Cd3SeI3Cl4 (P1) by ML-r2SCAN+U+rVV10 -> valence band DOS mass 5.0 m₀
orthorhombic CaMgZr5Ga3Ni (Fmm2, orthorhombic) by ML-r2SCAN -> K 89 GPa